Approximate values: calculated results with some random noise added.

Checked the approximate r2SCAN+rVV10 with HSE06 band edges Ec(PbFI) - Ec(GeH) for PbFI on GeH and got about -0.84 eV.
Within the approximate r2SCAN+rVV10 with HSE06 band edges approximation, the Ec(Mo0.25W0.75Te2) - Ec(HfSSe) for the Mo0.25W0.75Te2/HfSSe vdW heterojunction (remark: unreliable, as it has next to no gap) takes the value 1.33 eV.
Here the Ec(BiBrTe) - Ec(MgAl2Se4) for BiBrTe on MgAl2Se4 is given by approximate r2SCAN+rVV10 with HSE06 band edges as about -0.94 eV.
The approximate r2SCAN+rVV10 with HSE06 band edges prediction for the Ec(MgI2) - Ec(PbI2) of the MgI2/PbI2 vdW heterojunction is about 2.16 eV.
Result for the Bi2Te2Se/WS2 vdW heterojunction, approximate r2SCAN+rVV10 with HSE06 band edges level, Ec(Bi2Te2Se) - Ec(WS2): -1.45 eV.
Approximate r2SCAN+rVV10 with HSE06 band edges | PtO2 on In2Se3-tet | Ec(PtO2) - Ec(In2Se3-tet) | -0.6 eV
The Ec(ZrSe3) - Ec(PdSe2) that approximate r2SCAN+rVV10 with HSE06 band edges assigns to the ZrSe3/PdSe2 vdW heterojunction is about -0.90 eV.
If approximate r2SCAN+rVV10 with HSE06 band edges is used for the ZrNI/ZrSSe vdW heterojunction, the resulting Ec(ZrNI) - Ec(ZrSSe) is about 0.45 eV.
Within the approximate r2SCAN+rVV10 with HSE06 band edges approximation, the Ec(WSTe) - Ec(MoS2) for the WSTe/MoS2 vdW heterojunction takes the value about 1.92 eV.
The approximate r2SCAN+rVV10 with HSE06 band edges value of the Ec(Mo0.5W0.5S2) - Ec(ZrSeS) for the Mo0.5W0.5S2/ZrSeS vdW heterojunction is about 0.65 eV.
Going by approximate r2SCAN+rVV10 with HSE06 band edges, the Ec(WSSe) - Ec(PtSTe) for WSSe on PtSTe should be about 0.8 eV.
Evaluating the Ec(MoSeS) - Ec(PtSTe) for the MoSeS/PtSTe vdW heterojunction with approximate r2SCAN+rVV10 with HSE06 band edges gives -0.14 eV.
